Learned estimates of DFT results for real and hypothetical materials (not simulated directly).

We ran ML-r2SCAN meta-GGA on Nb3Ir on InAlAs2 (001) and found that its interfacial energy is 0.89 J m⁻².